- CdBeTe2 (space group I-42d), H_i: an ML model of the study of a defect (r2SCAN, against HSE06's band edges) (remark: further charges may be stable) formation energy of the defect with the Fermi level at mid-gap, under growth conditions that favour it 1.78 eV
- La2O2(SeO4) (space group C2/c), migration of the O vacancy, ion charge: 2, path: the easiest: ML-r2SCAN on a learned potential's paths migration barrier 0.59 eV
- Ba2As2O7 (space group P63/m): ML-r2SCAN estimated bandgap 4.48 eV
- Ba2Ni5Pt3Rh3 (space group P4/mmm): ML-r2SCAN incompressibility 112 GPa
- Al(111) on LaAlO3(10−10) (rhombohedral perovskite structure): ML-r2SCAN+rVV10 (remark: this method failed a lab check) work of separation (WoS) 0.99 J/m^2
- (10-12) CaNi4In6 surface (space group P-6m2): ML-r2SCAN surface energy σ 1.00 J/m^2
- Pt3Sn(111) on top of fluorite-type CoSi2(110): ML-r2SCAN+rVV10 (remark: this method failed a lab check) work of separation (WoS) 3.42 J/m^2
- amorphous C45H23Sb32 at 2.065 g/cm³: ML-r2SCAN+rVV10 (remark: a learned potential made the glass) ΔEf 0.24 eV atom⁻¹